Machine-learning estimates, not calculations

We ran surrogate HSE06 on Fe substituting for Hf immediately neighbouring Ta substituting for Hf in monoclinic HfO2 (remark: shallow levels aren't counted) and found that its -1/-2 level, VBM-referenced is 5.04 eV.
We ran ML-estimated HSE06 on Be on In's site next to Ga on In's site in bixbyite In2O3 (remark: shallow levels aren't counted) and found that its transition level above valence band (0/-1) is 1.27 eV.
When the C_O-Cu_i complex in sapphire (Al2O3) is calculated with ML-predicted HSE06 (remark: shallow levels aren't counted), the transition level for +1/0 relative to the VBM is 3.66 eV.
When a nearest-neighbor pair of interstitial Na and C at a Ga site in wurtzite GaN [P63mc] is calculated with ML-predicted HSE06 (remark: shallow levels aren't counted), the transition level above valence band (+2/0) is 2.82 eV.
We ran ML-HSE06 on the nearest-neighbour configuration of interstitial Ni and the C vacancy in diamond (remark: shallow levels aren't counted) and found that its E(+1/0) − E_VBM is 0.69 eV.
We ran ML-predicted HSE06 on substitutional Li on the Si sublattice beside a F_O substitution in α-quartz SiO2 (remark: shallow levels aren't counted) and found that its +2/+1 charge-state transition energy above the VBM is 0.42 eV.
We ran ML-predicted HSE06 on a nearest-neighbor pair of a Fe_C substitution and B replacing a C atom in 4H-SiC [P63mc] (remark: shallow levels aren't counted) and found that its thermodynamic -1/-2 level above the valence band is 2.6 eV.
When iron on the gallium site paired with molybdenum on the gallium site in β-Ga2O3 is calculated with surrogate HSE06 (remark: shallow levels aren't counted), the +3/+2 level relative to the VBM is 1.24 eV.